Surrogate-model predictions

ML-predicted r2SCAN+rVV10 gives a holmium(0001)/scandium monogermanide (001) stack a work of separation of 2.45 J/m².

ML-predicted r2SCAN+rVV10 gives a Fe3Al2Si4(021)/HfRu(100) stack a work of separation of 4.46 J/m².

ML-predicted r2SCAN+rVV10 gives a nickel(110)/SrHg(110) stack a work of separation of 2.57 J/m².

ML-predicted r2SCAN+rVV10 gives a zinc rhodium oxide (100)/HfPdSn(110) stack a work of separation of 3.36 J/m².

ML-predicted r2SCAN+rVV10 predicts that a ditantalum silicide (211)/silver(100) stack has a work of separation of 2.7 J/m².

ML-predicted r2SCAN+rVV10 predicts that a tantalum digermanide (0001)/titanium aluminide (101) stack has a work of separation of 3.96 J/m².

ML-predicted r2SCAN+rVV10 gives the iron(110)/anti-rutile-structured dititanium nitride (110) interface (remark: this method has passed no lab check, and failed one on pairs that react) a work of separation of 3.93 J/m².

ML-predicted r2SCAN+rVV10 gives a diniobium carbide (100)/molybdenum(100) stack a work of separation of 5.24 J/m².

ML-predicted r2SCAN+rVV10 gives a BaNb4O6(001)/Cu15Si4(100) stack a work of separation of 1.37 J/m².

ML-predicted r2SCAN+rVV10 gives a NbRu(110)/RuGa2(010) stack (remark: this method failed a lab check: work of separation) a work of separation of 4.1 J/m².

ML-predicted r2SCAN+rVV10 gives a praseodymium hexaboride (111)/Pt2Ge(11-21) stack a work of separation of 2.24 J/m².

ML-predicted r2SCAN+rVV10 predicts that Fm-3m NdSe(100) on Cmcm TiSi2(001) has a work of separation of 1.53 J/m².

ML-predicted r2SCAN+rVV10 gives a Ti2AlC(0001)/thallium(10-10) stack a work of separation of 2.33 J/m².

ML-predicted r2SCAN+rVV10 gives P63/mmc Zr2InN(0001) on Fm-3m Au(111) a work of separation of 3.8 J/m².

ML-predicted r2SCAN+rVV10 predicts that Fd-3m ScNi2(100) on Fm-3m ZrN(100) has a work of separation of 2.58 J/m².

ML-predicted r2SCAN+rVV10 gives an yttrium orthoferrite (100)/K3OI(100) stack a work of separation of 1.53 J/m².